## KNbO$_3$/KTa$_x$Nb$_{1-x}$O$_3$ (x = 0.25) heterojunction, pseudomorphic on SrTiO$_3$(001)
an ML model of a dielectric-dependent hybrid with spin–orbit coupling results
remark: this method failed a lab check
CBM of KTa$_{0.25}$Nb$_{0.75}$O$_3$ relative to KNbO$_3$: 0.09 eV

## SrSn$_x$Ti$_{1-x}$O$_3$ (x = 0.75)/Sr$_{0.5}$Ca$_{0.5}$Sn$_{0.25}$Ti$_{0.75}$O$_3$ heterojunction, pseudomorphic on LaScO$_3$(001)
an ML model of a dielectric-dependent hybrid with spin–orbit coupling results
remark: this method failed a lab check
CBM of Sr$_{0.5}$Ca$_{0.5}$Sn$_{0.25}$Ti$_{0.75}$O$_3$ relative to SrSn$_{0.75}$Ti$_{0.25}$O$_3$: -0.86 eV

## K$_x$Na$_{1-x}$TaO$_3$ (x = 0.5)/BiInO$_3$ heterojunction, pseudomorphic on PbTiO$_3$(001)
an ML model of a dielectric-dependent hybrid with spin–orbit coupling results
remark: this method failed a lab check
CBM of BiInO$_3$ relative to K$_{0.5}$Na$_{0.5}$TaO$_3$: 0.60 eV

## NaTa$_x$Nb$_{1-x}$O$_3$ (x = 0.75)/LaAl$_x$Lu$_{1-x}$O$_3$ (x = 0.25) heterojunction, pseudomorphic on KTaO$_3$(001)
an ML model of a dielectric-dependent hybrid with spin–orbit coupling results
remark: this method failed a lab check
CBM of LaAl$_{0.25}$Lu$_{0.75}$O$_3$ relative to NaTa$_{0.75}$Nb$_{0.25}$O$_3$: 3.13 eV

## β-In0.25Ga1.75O3/β-Al1.25Ga0.75O3 on β-Al0.5Ga1.5O3(−201)
an ML model of a dielectric-dependent hybrid with spin–orbit coupling results
remark: this method failed a lab check
CBM of β-Al$_{1.25}$Ga$_{0.75}$O$_3$ relative to β-In$_{0.25}$Ga$_{1.75}$O$_3$: 1.14 eV

## β-Al$_x$In$_{1-x}$GaO$_3$ (x = 0.75)/β-Al$_{1.25}$In$_{0.25}$Ga$_{0.5}$O$_3$ heterojunction, pseudomorphic on β-Al$_{0.25}$Ga$_{1.75}$O$_3$(010)
an ML model of a dielectric-dependent hybrid with spin–orbit coupling results
remark: this method failed a lab check
CBM of β-Al$_{1.25}$In$_{0.25}$Ga$_{0.5}$O$_3$ relative to β-Al$_{0.75}$In$_{0.25}$GaO$_3$: 0.24 eV

## β-(In$_x$Ga$_{1-x}$)$_2$O$_3$ (x = 0.125)/β-Al$_{1.25}$In$_{0.5}$Ga$_{0.25}$O$_3$ heterojunction, pseudomorphic on β-Ga$_2$O$_3$(001)
an ML model of a dielectric-dependent hybrid with spin–orbit coupling results
remark: this method failed a lab check
CBM of β-Al$_{1.25}$In$_{0.5}$Ga$_{0.25}$O$_3$ relative to β-In$_{0.25}$Ga$_{1.75}$O$_3$: 0.59 eV

## β-Al$_{0.75}$In$_{0.5}$Ga$_{0.75}$O$_3$/β-AlIn$_x$Ga$_{1-x}$O$_3$ (x = 0.25) heterojunction, pseudomorphic on β-Al$_{0.75}$Ga$_{1.25}$O$_3$(001)
an ML model of a dielectric-dependent hybrid with spin–orbit coupling results
remark: this method failed a lab check
CBM of β-AlIn$_{0.25}$Ga$_{0.75}$O$_3$ relative to β-Al$_{0.75}$In$_{0.5}$Ga$_{0.75}$O$_3$: 0.56 eV

## La0.5Y0.5GaO3/CaHfO3 on SrTiO3(001)
an ML model of a dielectric-dependent hybrid with spin–orbit coupling results
remark: this method failed a lab check
CBM of CaHfO$_3$ relative to La$_{0.5}$Y$_{0.5}$GaO$_3$: 0.52 eV

## β-AlIn0.25Ga0.75O3/β-Al1.5In0.25Ga0.25O3 on β-In0.25Ga1.75O3(001)
an ML model of a dielectric-dependent hybrid with spin–orbit coupling results
remark: this method failed a lab check
CBM of β-Al$_{1.5}$In$_{0.25}$Ga$_{0.25}$O$_3$ relative to β-AlIn$_{0.25}$Ga$_{0.75}$O$_3$: 0.31 eV

## Ba$_x$Sr$_{1-x}$TiO$_3$ (x = 0.5)/LaAl$_x$Sc$_{1-x}$O$_3$ (x = 0.25) heterojunction, pseudomorphic on AgNbO$_3$(001)
an ML model of a dielectric-dependent hybrid with spin–orbit coupling results
remark: this method failed a lab check
CBM of LaAl$_{0.25}$Sc$_{0.75}$O$_3$ relative to Ba$_{0.5}$Sr$_{0.5}$TiO$_3$: 2.80 eV

## β-Al1.5Ga0.5O3/β-Al0.25In0.25Ga1.5O3 on β-Ga2O3(010)
an ML model of a dielectric-dependent hybrid with spin–orbit coupling results
remark: this method failed a lab check
CBM of β-Al$_{0.25}$In$_{0.25}$Ga$_{1.5}$O$_3$ relative to β-Al$_{1.5}$Ga$_{0.5}$O$_3$: -1.47 eV

## YInO$_3$/SrZrO$_3$ heterojunction, pseudomorphic on Y$_{0.5}$Bi$_{0.5}$Ga$_{0.75}$Lu$_{0.25}$O$_3$(001)
an ML model of a dielectric-dependent hybrid with spin–orbit coupling results
remark: this method failed a lab check
CBM of SrZrO$_3$ relative to YInO$_3$: 0.24 eV

## CaZr$_x$Hf$_{1-x}$O$_3$ (x = 0.75)/K$_x$Na$_{1-x}$SbO$_3$ (x = 0.5) heterojunction, pseudomorphic on KTaO$_3$(001)
an ML model of a dielectric-dependent hybrid with spin–orbit coupling results
remark: this method failed a lab check
CBM of K$_{0.5}$Na$_{0.5}$SbO$_3$ relative to CaZr$_{0.75}$Hf$_{0.25}$O$_3$: -4.04 eV

## β-Al0.75Ga1.25O3/β-Al0.25In0.25Ga1.5O3 on β-Al1.25Ga0.75O3(010)
an ML model of a dielectric-dependent hybrid with spin–orbit coupling results
remark: this method failed a lab check
CBM of β-Al$_{0.25}$In$_{0.25}$Ga$_{1.5}$O$_3$ relative to β-Al$_{0.75}$Ga$_{1.25}$O$_3$: -0.90 eV

## LaInO$_3$/LaGaO$_3$ heterojunction, pseudomorphic on AgSbO$_3$(001)
an ML model of a dielectric-dependent hybrid with spin–orbit coupling results
remark: this method failed a lab check
CBM of LaGaO$_3$ relative to LaInO$_3$: 0.47 eV

## Sr$_x$Ca$_{1-x}$SnO$_3$ (x = 0.5)/BaZrO$_3$ heterojunction, pseudomorphic on BaSnO$_3$(001)
an ML model of a dielectric-dependent hybrid with spin–orbit coupling results
remark: this method failed a lab check
CBM of BaZrO$_3$ relative to Sr$_{0.5}$Ca$_{0.5}$SnO$_3$: 1.42 eV

## KTaO$_3$/Sr$_{0.5}$Pb$_{0.5}$Zr$_{0.25}$Sn$_{0.75}$O$_3$ heterojunction, pseudomorphic on GdScO$_3$(001)
an ML model of a dielectric-dependent hybrid with spin–orbit coupling results
remark: this method failed a lab check
CBM of Sr$_{0.5}$Pb$_{0.5}$Zr$_{0.25}$Sn$_{0.75}$O$_3$ relative to KTaO$_3$: 1.18 eV

## Ca$_x$Pb$_{1-x}$HfO$_3$ (x = 0.5)/SrZr$_x$Hf$_{1-x}$O$_3$ (x = 0.75) heterojunction, pseudomorphic on SrTiO$_3$(001)
an ML model of a dielectric-dependent hybrid with spin–orbit coupling results
remark: this method failed a lab check
CBM of SrZr$_{0.75}$Hf$_{0.25}$O$_3$ relative to Ca$_{0.5}$Pb$_{0.5}$HfO$_3$: 0.09 eV

## BaZrO$_3$/KTaO$_3$ heterojunction, pseudomorphic on LaAl$_{0.25}$Sc$_{0.75}$O$_3$(001)
an ML model of a dielectric-dependent hybrid with spin–orbit coupling results
remark: this method failed a lab check
CBM of KTaO$_3$ relative to BaZrO$_3$: -1.31 eV

## β-Al$_x$In$_{1-x}$GaO$_3$ (x = 0.5)/β-Al$_{1.25}$In$_{0.5}$Ga$_{0.25}$O$_3$ heterojunction, pseudomorphic on β-Al$_{0.25}$In$_{0.25}$Ga$_{1.5}$O$_3$(010)
an ML model of a dielectric-dependent hybrid with spin–orbit coupling results
remark: this method failed a lab check
CBM of β-Al$_{1.25}$In$_{0.5}$Ga$_{0.25}$O$_3$ relative to β-Al$_{0.5}$In$_{0.5}$GaO$_3$: 0.51 eV

## LaInO$_3$/LaYO$_3$ heterojunction, pseudomorphic on K$_{0.5}$Ag$_{0.5}$TaO$_3$(001)
an ML model of a dielectric-dependent hybrid with spin–orbit coupling results
remark: this method failed a lab check
CBM of LaYO$_3$ relative to LaInO$_3$: 1.78 eV

## β-Al1.25Ga0.75O3/β-Al0.75In0.25GaO3 on β-Al0.25Ga1.75O3(001)
an ML model of a dielectric-dependent hybrid with spin–orbit coupling results
remark: this method failed a lab check
CBM of β-Al$_{0.75}$In$_{0.25}$GaO$_3$ relative to β-Al$_{1.25}$Ga$_{0.75}$O$_3$: -0.70 eV

## LaScO$_3$/K$_{0.5}$Na$_{0.5}$Nb$_{0.5}$Sb$_{0.5}$O$_3$ heterojunction, pseudomorphic on Ba$_{0.5}$Pb$_{0.5}$Sn$_{0.5}$Ti$_{0.5}$O$_3$(001)
an ML model of a dielectric-dependent hybrid with spin–orbit coupling results
remark: this method failed a lab check
CBM of K$_{0.5}$Na$_{0.5}$Nb$_{0.5}$Sb$_{0.5}$O$_3$ relative to LaScO$_3$: -2.11 eV